Surrogate-model predictions

alpha-aluminum oxide in R3̄c, rhombohedral, (Niᵢ + C_Al) complex | ML-HSE | Eb (> 0 is attractive) for C_Al⁺ + Niᵢ⁺ ⇌ (C_Al-Niᵢ)²⁺: 1.11 eV
wurtzite gallium nitride, (Beᵢ + Ta_Ga) complex | estimated HSE | Eb (> 0 is attractive) for Fermi level at the valence band maximum: -1.7 eV